Q: What does ML-HSE06 give for trigonal AgBr8CsIn2 (space group P-3, trigonal)?
A: The estimated band gap is 3.1 eV.

Task: estimate the ML-HSE06 result for hexagonal AlLaSi (space group P-6m2, hexagonal).
Answer: estimated band gap 0.0 eV